crystal & symmetry & case & method & remark & E$_{form}$ (E$_{F}$ at midgap) [eV] \\
\hline
barium samarium sulfide BaSm$_{2}$S$_{4}$ & Pnma & manganese interstitial defect, in the growth that favours it most & ML-r²SCAN+rVV10 with HSE06 band edges & further charges may be stable & 0.50 \\
LiLa$_{2}$Al$_{2}$CuS$_{6}$ & I$\bar{4}$2m & nitrogen replacing sulfur, in the growth that favours it most & ML-r²SCAN with HSE06 band edges & further charges may be stable & 2.20 \\